Surrogate-model predictions

crystal  space group  case  functional  result
polar orthorhombic HfO2  -  Te on O's site next to Zr on Hf's site  ML-estimated HSE06  binding energy for E_F pinned at the conduction band's bottom -1.09 eV
bixbyite In2O3  -  Cl on O's site next to La on In's site  estimated HSE06  binding energy for Cl_O(+1) + La_In(0) → Cl_O–La_In(+1) -0.02 eV
β-Si3N4  -  La on Si's site next to interstitial K  ML-estimated HSE06  binding energy (positive if they attract) (La_Si(-1) + K_i(-1) → La_Si–K_i(-2)) 0.1 eV
zinc-blende ZnSe  -  C_Zn-V_Zn pair  ML-HSE06  binding energy of the complex formed via C_Zn(+2) + v_Zn(-1) → C_Zn–v_Zn(+1) 1.32 eV
bixbyite Y2O3  -  O interstitial adjacent to Ti on the Y sublattice  surrogate HSE06  binding energy (positive if they attract) (Ti_Y(+1) + O_i(+1) → Ti_Y–O_i(+2)) 0.22 eV
3C-SiC  -  Cl on C's site next to S on C's site  surrogate HSE06  binding energy of the +2 complex -0.28 eV
diamond-cubic Ge  -  Pt on Ge's site next to interstitial Co  surrogate HSE06  binding energy of the complex formed via Pt_Ge(-2) + Co_i(+1) → Pt_Ge–Co_i(-1) 0.94 eV
C  Fd-3m  nearest-neighbour pair of the C vacancy and an extra Cl atom between lattice sites  ML-HSE06  E_B (neutral) 8.35 eV